Surrogate-model predictions

We ran ML-r2SCAN on $\mathrm{v_{In}}$-mediated $\mathrm{Ga_{In}}$ diffusion in bixbyite indium oxide (q = -3) and found that its migration barrier is 2.13 eV.
We ran estimated HSE06 on In migration by the interstitial mechanism in HfO2 in Pca21 (polar orthorhombic, charge +1) and found that its migration barrier is 1.64 eV.
We ran ML-predicted HSE06 on diffusion of interstitial Hf in garnet YAG (q = +2) and found that its migration barrier is 1.48 eV.
When diffusion of interstitial Lu in 4H-silicon carbide (q = +3) is calculated with ML-r2SCAN, the migration barrier is 2.36 eV.
We ran estimated HSE06 on Na migration by the interstitial mechanism in ZrO2 in P21/c (monoclinic, charge +1) and found that its migration barrier is 2.29 eV.
When diffusion of interstitial Pd in bixbyite scandium oxide (q = +2) is calculated with ML-estimated r2SCAN, the migration barrier is 1.95 eV.
When Fe migration by the interstitial mechanism in GeO2 in P42/mnm (rutile, charge +3) is calculated with ML-estimated r2SCAN, the migration barrier is 0.89 eV.
When diffusion of interstitial Mn in rutile titanium dioxide (q = +3) is calculated with ML-predicted r2SCAN, the migration barrier is 1.08 eV.